Estimates only: a machine-learned model predicted what each named method would give, and no value below is a calculation or measurement. Some random noise has been added.

In surrogate HSE06, the E_bind (neutral defects, energy released on pairing) associated with the H–Cl complex (H_O–Cl_i) in theta-alumina is 3.7 eV.
For a pair made of a germanium dopant on a silicon site and a niobium interstitial in β-trisilicon tetranitride (P6<sub>3</sub>/m), the surrogate HSE06 binding energy E<sub>b</sub> (positive if bound) for neutral defects is about 0.8 eV.
The predicted binding energy (positive if they attract) (between neutral defects) for the Li-P pair (Li_N–P_O) in sinoite (Si2N2O), using surrogate HSE06, is about 1.49 eV.
As for a pair made of a Cr interstitial defect and a Na dopant on an In site in CuAu-type InGaAs2 (alloy in an ordered configuration), the pair binding energy for neutral pair from neutral constituents (positive if bound) with surrogate HSE06 comes out at about 2.15 eV.
Surrogate HSE06 predicts the pairing energy (positive if bound) for neutral defects for Si on Zn's site next to Zr on Zn's site in zinc-blende ZnS (F-43m) to be about 1.0 eV.
Based on surrogate HSE06, the binding energy of the complex (isolated defects minus complex) for neutral defects for a Cl–Mn defect pair (Cl_{O}–Mn_{i}) in sinoite (disilicon dinitride oxide) is estimated at 0.63 eV.
As for antimony incorporated on the oxygen sublattice complexed with bismuth incorporated on the magnesium sublattice in magnesium oxide (MgO), the pair binding energy for neutral pair from neutral constituents (energy cost of separating the pair) with surrogate HSE06 comes out at about 4.69 eV.
Evaluating the pairwise binding energy for a complex of substitutional Ti on the W site and an adsorbed Ti atom at nearest-neighbour separation in 1L WSe2 (remark: all defects neutral) with surrogate HSE06 gives 1.96 eV.
What does surrogate HSE06 give for the neutral-pair binding energy (positive when the pair is more stable than its separate neutral parts) of a single Zn atom replacing Mo directly beside a single Au adatom in 1L MoS2? 1.56 eV.
Surrogate HSE06 puts the association energy (> 0 is attractive) for neutral pair from neutral constituents for the fluorine-nickel pair (F$_{i}$–Ni$_{i}$) in anatase (TiO$_2$) at 2.7 eV.
Turning to a complex of an interstitial molybdenum atom and an interstitial silver atom (Mo_i–Ag_i) in ceria (cerium(IV) oxide), the surrogate HSE06 E_bind (neutral pair from neutral constituents, positive means attraction) amounts to 0.7 eV.
The table lists the surrogate HSE06 Eb (neutral defects, positive means attraction) for a complex of a Ti interstitial and a Ta interstitial in zinc-blende silicon carbide as about 2.37 eV.
